ML-DFT (r2SCAN) predicts that a neutral Mg vacancy in Sc4MgO (C2/c) (Mg-rich) has a defect formation energy of 1.76 eV.
ML-r2SCAN with HSE06 band edges gives a TiC contact to ZnO(0001) (remark: this method failed a lab check) an electron barrier of -0.35 eV.
ML-DFT (r2SCAN) predicts that a TiN contact to InAlP<sub>2</sub>(110) has an interface energy of 1.76 J/m².
ML-hybrid DFT (HSE06) gives amorphous Ge43As13Si4Se40 (remark: a learned potential made the glass) an estimated gap without tail states of 1.71 eV.
ML-r2SCAN, quasi-harmonic to first order predicts that ScTaAs3Co (P213) has a mean linear thermal expansion at 300 K by r2SCAN of 10.2 10⁻⁶/K.
ML-r2SCAN+rVV10 with HSE06 band edges gives HfTe<sub>3</sub>(10-1) deposited on GeSb<sub>2</sub>Te<sub>4</sub>(0001) (remark: this method failed a lab check) an electron barrier of 0.15 eV.
ML-DFT (PBEsol) gives HfBeSi (#187) a phonon-limited resistivity at 300 K of 13.8 μΩ cm.
ML-hybrid DFT (HSE06) predicts that NaLi<sub>2</sub>TlF<sub>6</sub> (#146) has an estimated band gap of 5.36 eV.
ML-DFT (r2SCAN) predicts that the (201) surface of Ni2Pd4LiAu (P4/mmm) has a work function of 4.51 eV.
ML-DFT (r2SCAN) predicts that Ca<sub>3</sub>TiO<sub>5</sub> (#67) has an energy of formation of -3.30 eV/atom.
ML-DFT (r2SCAN) predicts that the neutral Ni vacancy (V<sub>Ni</sub>) in K<sub>3</sub>NiF<sub>6</sub> (#14) (Ni-rich growth conditions) has a defect formation energy of 7.00 eV.
ML-DFT (r2SCAN) gives BaTb6SeO9 (Fmm2) a mean lattice thermal conductivity with one isotope of each element at 300 K by the Boltzmann equation in r2SCAN of 2.95 W/(m K).
ML-DFT (r2SCAN) gives the CoPt<sub>5</sub>(110) surface (#65) a surface energy of 2.06 J/m2.
ML-DFT (r2SCAN) gives SrMgSnO<sub>4</sub> (#215) (calculated at 300 K) an isotopically pure lattice thermal conductivity of 6.1 W/(m K).
an ML model of a learned potential predicts that a-Sb<sub>21</sub>Te<sub>79</sub> has a density of 6.08 g/cm³.
ML-DFT (r2SCAN) gives the neutral O vacancy (V<sub>O</sub>) in NaYSiO<sub>4</sub> (#62) (O-rich growth conditions) a defect formation energy of 6.22 eV.
ML-r2SCAN with HSE06 band edges predicts that a Te substitutional on O (Te<sub>O</sub>) in Tb<sub>3</sub>ONSe<sub>2</sub> (#12) (remark: further charges may be stable; 4f levels left out) has a transition level above valence band (+1/0) of 0.78 eV.
ML-DFT (r2SCAN) gives KBeCrS3 (Cmcm) a mean electron mass of 1.21 m_e.
ML-r2SCAN+rVV10 gives ML GaS in contact with ZrN(100) a unrelaxed work of separation of 1.45 J/m².
ML-r2SCAN+rVV10 predicts that amorphous Ti75Nb19Bi6 oxide (remark: a learned potential made the glass) has a density of 4.46 g/cm³.
ML-DFT (r2SCAN) predicts that a-Si<sub>0.63</sub>Ta<sub>0.2</sub>Sr<sub>0.17</sub>O<sub>x</sub>N<sub>y</sub> (N/(N+O) = 0.37) (remark: a learned potential made the glass) has an estimated gap with tail states of 2.65 eV.
ML-r2SCAN+rVV10 with HSE06 band edges gives Cl on S's site in Ba3Sb2S7 (C2/c) (remark: further charges may be stable) a transition level above valence band (+1/0) of 1.46 eV.
ML-r2SCAN+rVV10, from the Fermi surface predicts that In2Ge7Te3Rh3 (P4mm) has a mean plasma frequency of 2.93 eV.
ML-DFT (r2SCAN) gives Ca<sub>3</sub>(AsO<sub>4</sub>)<sub>2</sub> (#12) (calculated at 300 K) an isotopically pure lattice thermal conductivity of 2.16 W/(m K).
ML-DFT (r2SCAN) predicts that Na<sub>3</sub>VO<sub>4</sub> (#121) has a static permittivity of 5.22.
ML-r2SCAN and r2SCAN+rVV10 predicts that AgScZrS4 (Cc) has an electronic permittivity of 8.3.
ML-DFT (r2SCAN) gives Sc2GaN3 (R3m) an energy of formation of -1.53 eV/atom.
ML-r2SCAN+rVV10 predicts that a-Al<sub>0.84</sub>Ti<sub>0.16</sub>O<sub>1.58</sub> (remark: a learned potential made the glass) has a density of 3.33 g/cm³.
ML-DFT (r2SCAN) predicts that Sn5Zn9 (Pmma) has a bulk modulus of 63 GPa.
ML-DFT (r2SCAN) predicts that the CsTaN<sub>2</sub>(013) surface (#38) has an ionization energy of 2.84 eV.
ML-DFT (r2SCAN) predicts that iridium dissolved at low concentration in Pd (#194) has a heat of solution from its element of 0.34 eV.
ML-DFT (r2SCAN) gives Ni<sub>2</sub>Ge<sub>3</sub>O<sub>8</sub> (#12) (remark: without LO-TO splitting) a top optical phonon of 745 cm-1.